Values estimated by a neural network for materials that may not exist (not simulated directly)

1. L10 MnPt(110) on cubic Cs2TeCl6(111): ML-r²SCAN+rVV10 (remark: this method failed a lab check) ideal work of separation 0.70 J m⁻²
2. P63/mmc Sr(0001) on Fm-3m Na2Te(111): ML-r²SCAN+rVV10 (remark: this method failed a lab check) ideal work of separation 0.32 J m⁻²
3. cubic ZrRu(110) on TaSi(100) (Fm-3m): ML-r²SCAN+rVV10 (remark: this method failed a lab check) ideal work of separation 3.70 J m⁻²
4. rock-salt TbN(100) on tetragonal BaSe3(001): ML-r²SCAN+rVV10 (remark: this method failed a lab check) ideal work of separation 0.63 J m⁻²
5. Cmcm ZrSi(111) on Cmcm ScGe2(021): ML-r²SCAN+rVV10 (remark: this method failed a lab check) ideal work of separation 2.26 J m⁻²
6. hexagonal SrIn2P2(0001) on tetragonal CaHCl(001): ML-r²SCAN+rVV10 (remark: this method failed a lab check) ideal work of separation 0.37 J m⁻²
7. Pm-3m SmRh(110) on F-43m SiGe(110): ML-r²SCAN+rVV10 (remark: this method failed a lab check) ideal work of separation 2.76 J m⁻²
8. monoclinic Ir4Si5(001) on fcc Cu(100): ML-r²SCAN+rVV10 (remark: this method failed a lab check) ideal work of separation 3.13 J m⁻²
9. orthorhombic Ca2Sn(101) on monoclinic NdCuS2(001): ML-r²SCAN+rVV10 (remark: this method failed a lab check) ideal work of separation 1.42 J m⁻²
10. rutile RuO2(110) on rhombohedral Ga7Te10(01-12): ML-r²SCAN+rVV10 (remark: this method failed a lab check) ideal work of separation 1.06 J m⁻²
11. I41/amd Mo2N(001) on C2/c SrGa4O7(110): ML-r²SCAN+rVV10 (remark: this method failed a lab check) ideal work of separation 2.02 J m⁻²
12. tetragonal SnO2(110) on cubic Rb2O(110): ML-r²SCAN+rVV10 (remark: this method failed a lab check) ideal work of separation 1.42 J m⁻²
13. orthorhombic Cr3C2(001) on cuprite Cu2O(110), fit 2: ML-r²SCAN+rVV10 (remark: this method failed a lab check) ideal work of separation 3.13 J m⁻²
14. P-6m2 NbN(10-10) on R-3m KSmS2(0001): ML-r²SCAN+rVV10 (remark: this method failed a lab check) ideal work of separation 0.39 J m⁻²
15. rhombohedral CdCl2(0001) on orthorhombic SrZrO3(001): ML-r²SCAN+rVV10 (remark: this method failed a lab check) ideal work of separation 0.31 J m⁻²
16. cubic BaS(100) on cubic TiC(100): ML-r²SCAN+rVV10 (remark: this method failed a lab check) ideal work of separation 0.59 J m⁻²
17. TiSi2(111) (Fddd) on cubic GaSb(111)A: ML-r²SCAN+rVV10 (remark: this method failed a lab check) ideal work of separation 1.28 J m⁻²
18. δ-Ni2Si(100) on antifluorite Be2C(111): ML-r²SCAN+rVV10 (remark: this method failed a lab check) ideal work of separation 2.32 J m⁻²
19. SiO2(100) (I-42d) on rhombohedral Bi(01-12): ML-r²SCAN+rVV10 (remark: this method failed a lab check) ideal work of separation 1.09 J m⁻²
20. R-3c Ti2O3(0001) on Amm2 BaTiO3(010): ML-r²SCAN+rVV10 (remark: this method failed a lab check) ideal work of separation 1.92 J m⁻²
21. Pm-3m NbIr3(111) on F-43m CdTe(111)B: ML-r²SCAN+rVV10 (remark: this method failed a lab check) ideal work of separation 2.12 J m⁻²
22. tetragonal CoPt(001) on cubic BaSnO3(100): ML-r²SCAN+rVV10 (remark: this method failed a lab check) ideal work of separation 2.38 J m⁻²
23. cubic YSb(100) on cubic C(100): ML-r²SCAN+rVV10 (remark: this method failed a lab check) ideal work of separation 1.99 J m⁻²
24. fcc Pb(100) on rhombohedral Y6WO12(01-12): ML-r²SCAN+rVV10 (remark: this method failed a lab check) ideal work of separation 0.76 J m⁻²